Estimated by a model fitted to DFT

ML-predicted r²SCAN+rVV10 gives a Th2N2Te(103) [I4/mmm]/Rb2PtS2(011) [Immm] stack a work of separation (WoS) of 0.39 J/m^2.

ML-predicted r²SCAN+rVV10 gives a BiInO3(110) [Pna21]/CaNb2O4(100) [Pbcm] stack a work of separation (WoS) of 1.19 J/m^2.

ML-predicted r²SCAN+rVV10 predicts that a LaRu2(100) [Fd-3m]/Cr5B3(001) [I4/mcm] stack has a work of separation (WoS) of 4.66 J/m^2.

ML-predicted r²SCAN+rVV10 predicts that P4/nmm PrOCl(001) on I-42d AgGaS2(101) has a work of separation (WoS) of 0.27 J/m^2.

ML-predicted r²SCAN+rVV10 predicts that a Co(111) [Fm-3m]/Ca(100) [Fm-3m] stack has a work of separation (WoS) of 2.55 J/m^2.

ML-predicted r²SCAN+rVV10 predicts that a Bi(01-12) [R-3m]/LaZn5(11-21) [P6/mmm] stack has a work of separation (WoS) of 1.71 J/m^2.

ML-predicted r²SCAN+rVV10 gives Pm-3m NdZn(100) on I-4 ZnGa2S4(100) (remark: this method failed a lab check: work of separation) a work of separation (WoS) of 2.1 J/m^2.

ML-predicted r²SCAN+rVV10 gives a HfGe2(010) [Cmcm]/Cu2ZnGeSe4(001) [I-42m] stack (remark: this method failed a lab check: work of separation) a work of separation (WoS) of 1.24 J/m^2.

ML-predicted r²SCAN+rVV10 predicts that an Au(111) [Fm-3m]/YSi2(001) [I41/amd] stack has a work of separation (WoS) of 2.27 J/m^2.

ML-predicted r²SCAN+rVV10 predicts that an Ag3Sn(001) [Pmmn]/NbP(101) [I41md] stack has a work of separation (WoS) of 2.04 J/m^2.

ML-predicted r²SCAN+rVV10 predicts that Im-3m W(111) on P-3m1 Ti2O(0001) has a work of separation (WoS) of 5.58 J/m^2.

ML-predicted r²SCAN+rVV10 predicts that P-3m1 Sc2C(0001) on Pnma Ni3B(010) has a work of separation (WoS) of 3.99 J/m^2.

ML-predicted r²SCAN+rVV10 predicts that a Ta5N6(0001) [P63/mcm]/Cu3Ge(100) [Pmmn] stack has a work of separation (WoS) of 2.49 J/m^2.

ML-predicted r²SCAN+rVV10 predicts that P6222 TaGe2(10-10) on Aea2 Si2CN4(100) (remark: this method failed a lab check: work of separation) has a work of separation (WoS) of 1.97 J/m^2.

ML-predicted r²SCAN+rVV10 predicts that a Pt2Si(112) [I4/mmm]/Zn(10-10) [P63/mmc] stack has a work of separation (WoS) of 2.43 J/m^2.

ML-predicted r²SCAN+rVV10 gives Pnma SrNbO3(101) on Pm-3m Mg3NF3(100) (remark: this method failed a lab check: work of separation) a work of separation (WoS) of 2.89 J/m^2.

ML-predicted r²SCAN+rVV10 predicts that a Nb3Pt(100) [Pm-3n]/ScAl3(100) [Pm-3m] stack has a work of separation (WoS) of 3.79 J/m^2.

ML-predicted r²SCAN+rVV10 gives a Be(10-10) [P63/mmc]/Cu(111) [Fm-3m] stack a work of separation (WoS) of 3.52 J/m^2.

ML-predicted r²SCAN+rVV10 predicts that P-6m2 WN(10-10) on P6/mmm NbB2(10-11) has a work of separation (WoS) of 1.87 J/m^2.

ML-predicted r²SCAN+rVV10 gives a NdMg2(111) [Fd-3m]/K2PdCl6(111) [Fm-3m] stack (remark: this method failed a lab check: work of separation) a work of separation (WoS) of 2.53 J/m^2.

ML-predicted r²SCAN+rVV10 predicts that a MoSi2(101) [I4/mmm]/SmRh(111) [Pm-3m] stack has a work of separation (WoS) of 3.78 J/m^2.

ML-predicted r²SCAN+rVV10 gives a SnO2(101) [P42/mnm]/Te(10-10) [P3121] stack a work of separation (WoS) of 0.46 J/m^2.

ML-predicted r²SCAN+rVV10 gives Fm-3m Cu(110) on Fd-3m PrMg2(110) a work of separation (WoS) of 2.73 J/m^2.

ML-predicted r²SCAN+rVV10 predicts that a Ta2GaC(0001) [P63/mmc]/VB2(10-11) [P6/mmm] stack has a work of separation (WoS) of 5.11 J/m^2.

ML-predicted r²SCAN+rVV10 predicts that P63/mmc Ru(0001) on Pnnm Bi2O2S(021) (remark: this method failed a lab check: work of separation) has a work of separation (WoS) of 1.58 J/m^2.

ML-predicted r²SCAN+rVV10 predicts that a Ti9Se2(010) [Pbam]/InI(111) [Cmcm] stack (remark: this method failed a lab check: work of separation) has a work of separation (WoS) of 1.21 J/m^2.

ML-predicted r²SCAN+rVV10 predicts that Ga(010)/TiSi2(010) (C49 type) (remark: this method has passed no lab check, and failed one on pairs that react) has an interfacial cleavage energy of 2.16 J/m^2.

ML-predicted r²SCAN+rVV10 predicts that a Cr5B3(112) [I4/mcm]/TmTl(100) [Pm-3m] stack has a work of separation (WoS) of 3.74 J/m^2.

ML-predicted r²SCAN+rVV10 gives a V6C5(0001) [P3112]/Bi(0001) [R-3m] stack a work of separation (WoS) of 1.09 J/m^2.

ML-predicted r²SCAN+rVV10 predicts that Ca(001)/MnP-type NiGe(111) (remark: this method has passed no lab check, and failed one on pairs that react) has an interfacial cleavage energy of 2.19 J/m^2.

ML-predicted r²SCAN+rVV10 gives a Nb2B3(010) [Cmcm]/Cu2HgSiS4(110) [Pmn21] stack (remark: this method failed a lab check: work of separation) a work of separation (WoS) of 2.24 J/m^2.

ML-predicted r²SCAN+rVV10 gives P63/mmc Zr(0001) on Fm-3m YSe(100) a work of separation (WoS) of 1.86 J/m^2.